At the ML-r2SCAN meta-GGA level, monoclinic Bi3Se3ICl2 (Pm) (remark: without LO-TO splitting) shows a top zone-centre optical mode of 214 cm^-1.
At the ML-r2SCAN meta-GGA level, CuSbP2S6 (Fdd2) (remark: without LO-TO splitting) shows a top zone-centre optical mode of 591 cm^-1.
At the ML-r2SCANh level, monoclinic Zr6V2O17 (C2) (remark: without LO-TO splitting) shows a top zone-centre optical mode of 890 cm^-1.
At the ML-r2SCAN meta-GGA level, trigonal TlSrGaF6 (P312) (remark: without LO-TO splitting) shows a top zone-centre optical mode of 492 cm^-1.
According to ML-r2SCAN+rVV10, monoclinic Ag2TeAs2S (Cc) (remark: without LO-TO splitting) has a top zone-centre optical mode of 356 cm^-1.
At the ML-r2SCAN meta-GGA level, monoclinic Ta2Ti3Ni5Ge5 (P2_1) (remark: without LO-TO splitting) shows a top zone-centre optical mode of 320 cm^-1.
At the ML-HSEsol level, tetragonal MgZnTi2P4 (I-4) (remark: without LO-TO splitting) shows a top zone-centre optical mode of 432 cm^-1.
According to ML-r2SCAN+rVV10, orthorhombic Rb2BaSrCdTe4 (Pnma) (remark: without LO-TO splitting) has a top zone-centre optical mode of 154 cm^-1.
At the ML-r2SCAN meta-GGA level, orthorhombic Ni2CaO3 (Cmc2_1) (remark: without LO-TO splitting) shows a top zone-centre optical mode of 625 cm^-1.
According to ML-PBEsol+U, normal spinel CoGa2O4 (remark: without LO-TO splitting) has a top zone-centre optical mode of 685 cm^-1.
At the ML-r2SCAN meta-GGA level, rhombohedral La4Sc2MoO12 (R-3) (remark: without LO-TO splitting) shows a top zone-centre optical mode of 763 cm^-1.
At the ML-r2SCAN meta-GGA level, monoclinic NaP4N7 (C2/c) (remark: without LO-TO splitting) shows a top zone-centre optical mode of 1350 cm^-1.
According to ML-r2SCAN meta-GGA, triclinic Cs3Sr2CaF9 (P1) (remark: without LO-TO splitting) has a top zone-centre optical mode of 433 cm^-1.
At the ML-r2SCAN+rVV10 level, tetragonal RbNaTe (P4/nmm) (remark: without LO-TO splitting) shows a top zone-centre optical mode of 175 cm^-1.
According to ML-r2SCAN meta-GGA, triclinic V3SbSe3O19 (P-1) (remark: without LO-TO splitting) has a top zone-centre optical mode of 1053 cm^-1.
According to ML-HSE06 hybrid DFT, GaSbO4 (C2/m) (remark: without LO-TO splitting) has a top zone-centre optical mode of 828 cm^-1.
At the ML-r2SCAN+U level, monoclinic MgFeGe2O6 (C2/c) (remark: without LO-TO splitting) shows a top zone-centre optical mode of 837 cm^-1.
At the ML-r2SCAN meta-GGA level, triclinic Ca9Mg3SiGe8 (P-1) (remark: without LO-TO splitting) shows a top zone-centre optical mode of 334 cm^-1.
According to ML-r2SCAN meta-GGA, orthorhombic AgNd2HS3 (Immm) (remark: without LO-TO splitting) has a top zone-centre optical mode of 1183 cm^-1.
According to ML-HSEsol, triclinic AsTeSe2 (P1) (remark: without LO-TO splitting) has a top zone-centre optical mode of 280 cm^-1.
According to ML-r2SCAN0, Ca3Nb2O8 (Cmce) (remark: without LO-TO splitting) has a top zone-centre optical mode of 904 cm^-1.
At the ML-r2SCAN meta-GGA level, triclinic Sr3LaHfTaZn2O11 (P1) (remark: without LO-TO splitting) shows a top zone-centre optical mode of 774 cm^-1.
At the ML-r2SCAN+U level, trigonal ZnFeNbO6 (P-31c) (remark: without LO-TO splitting) shows a top zone-centre optical mode of 762 cm^-1.
According to ML-r2SCAN meta-GGA, orthorhombic Ba2O(CN2) (Pbam) (remark: without LO-TO splitting) has a top zone-centre optical mode of 2142 cm^-1.